Values estimated by a neural network for real and hypothetical materials:

[ML-r2SCAN with HSE06 band edges] ScGa2 on β-Ga2O3(100) (remark: this method failed a lab check): φBn = 0.00 eV
[ML-r2SCAN with HSE06 band edges] WRh3 on O-terminated diamond(001) (remark: this method failed a lab check): φBn = 3.22 eV
[ML-r2SCAN with HSE06 band edges] Pt2Ge/3C-SiC(001) (remark: this method failed a lab check): φBn = 0.65 eV
[ML-r2SCAN with HSE06 band edges] PdZn/H-terminated diamond(001) (remark: this method failed a lab check): φBn = 4.91 eV
[ML-r2SCAN with HSE06 band edges] LaIr2/Si(111) (remark: this method failed a lab check): φBn = 0.58 eV
[ML-r2SCAN with HSE06 band edges] Fe2B/O-terminated diamond(111) (remark: this method failed a lab check): φBn = 2.99 eV
[ML-r2SCAN with HSE06 band edges] InBi on CdS(0001) (remark: this method failed a lab check): φBn = 0.21 eV
[ML-r2SCAN with HSE06 band edges] Ca5Au3/Ge(001) (remark: this method failed a lab check): φBn = 0.27 eV
[ML-r2SCAN with HSE06 band edges] Hf5Si3/AlGaN2(10-10) (remark: this method failed a lab check): φBn = 1.45 eV
[ML-r2SCAN with HSE06 band edges] NbCr2/diamond(001) (remark: this method failed a lab check): φBn = 3.91 eV
[ML-r2SCAN with HSE06 band edges] FeGe on c-BN(001) (remark: this method failed a lab check): φBn = 3.19 eV
[ML-r2SCAN with HSE06 band edges] NiP3/GaN(000-1) (remark: this method failed a lab check): φBn = 0.51 eV